Estimated by a model fitted to DFT

Li(110) on Zr-terminated CaZrO₃(010) by ML-r2SCAN+rVV10 (remark: this method failed a lab check: a work of adhesion's change between two substrates) -> work of separation 1.2 J/m²
Fm3̄m RbCl(100) with a P4/nmm PbBrF(001) overlayer by ML-r2SCAN+rVV10 -> work of separation 0.2 J/m²
P-3m1 Co2AlSi2(11-20) on I-43d Cu15Si4(110) by ML-r2SCAN+rVV10 -> work of separation 3.1 J/m²
Ta(110) on HfN(001) by ML-r2SCAN+rVV10 (remark: this method has passed no lab check, and failed one on pairs that react) -> work of separation 3.6 J/m²
Cd(0001) on Ti-terminated Ti₂SnC(0001) by ML-r2SCAN+rVV10 (remark: this method has passed no lab check, and failed one on pairs that react) -> work of separation 2.8 J/m²
F4̄3m SiGe(110) with a P6₃/mmc Ti(0001) overlayer by ML-r2SCAN+rVV10 (remark: this method failed a lab check: work of separation) -> work of separation 3.6 J/m²
P4₂/mnm SnO₂(101) with a P6₃/mmc Cr₂AlC(0001) overlayer by ML-r2SCAN+rVV10 (remark: this method failed a lab check: work of separation) -> work of separation 3.8 J/m²
Pnma Ca₃AsN(100) with a Pnma Ir₂Si(001) overlayer by ML-r2SCAN+rVV10 (remark: this method failed a lab check: work of separation) -> work of separation 2 J/m²
TiN(001) on NiGe(011) by ML-r2SCAN+rVV10 (remark: this method has passed no lab check, and failed one on pairs that react) -> work of separation 1.5 J/m²
Cmc2₁ K₂S₃(100) with a F4̄3m CdS(110) overlayer by ML-r2SCAN+rVV10 -> work of separation 0.6 J/m²
Imm2 Cu2SnTe3(010) on Fd-3m Bi2Sn2O7(110) by ML-r2SCAN+rVV10 (remark: this method failed a lab check: work of separation) -> work of separation 0.3 J/m²
Co(0001) on TiSi(110) by ML-r2SCAN+rVV10 (remark: this method has passed no lab check, and failed one on pairs that react) -> work of separation 3.5 J/m²